Ba8SbP4 in C2/m, no. 12 / ML-r2SCAN+rVV10 / ρλ product along the best axis: 214 ×10⁻¹⁶ Ω m²
Zr-Ta compound ZrTa2 in P6/mmm, no. 191 / ML-r2SCAN / ρλ product along the best axis: 7 ×10⁻¹⁶ Ω m²
CaMn4B4 (calcium manganese boride) in P4_2/n, no. 86 / ML-r2SCAN / ρλ product along the best axis: 34 ×10⁻¹⁶ Ω m²
Li18Ag2Sb12Ru3 in I4/mcm, no. 140 / ML-r2SCAN / ρλ product along the best axis: 20 ×10⁻¹⁶ Ω m²
V3Co15Ge4Au6 in I4/mcm, no. 140 / ML-r2SCAN / ρλ product along the best axis: 15 ×10⁻¹⁶ Ω m²
Y-Th-Co compound Y2ThCo in Pnma, no. 62 / ML-r2SCAN / ρλ product along the best axis: 26 ×10⁻¹⁶ Ω m²
Ba3BiLi2O8 (barium bismuth lithium oxide) in Amm2, no. 38 / ML-r2SCAN / ρλ product along the best axis: 47 ×10⁻¹⁶ Ω m²
Ni3Ge2Se2 in C2/m / ML-r2SCAN / ρλ product along the best axis: 13 ×10⁻¹⁶ Ω m²